Estimates from a network trained on simulations for possibly hypothetical materials (not first-principles results).

| Compound | Space group | System | Theory | Ionization energy [eV] |
|---|---|---|---|---|
| Mg3C3N5(0001) surface | #166 | - | ML-DFT-r2SCAN | 5.08 |
| BiSeCl | R-3m | (0001) surface | ML-r2SCAN+rVV10 | 6.80 |
| Li4Be3V3O12Cl | P-43n | (100) surface | ML-DFT-r2SCAN | 7.24 |
| Hf2ZrO6 | P-31m | (11-20) surface | ML-DFT-r2SCAN | 7.20 |
| AgIn3As2S2 | P-4m2 | (001) surface | ML-r2SCAN+rVV10 | 5.85 |
| AISe(100) surface | #92 | - | ML-DFT-r2SCAN | 5.77 |
| cadmium metagermanate(01-12) surface | #148 | - | ML-DFT-r2SCAN | 6.59 |
| Rb3TeH(110) surface | #221 | - | ML-r2SCAN+rVV10 | 2.78 |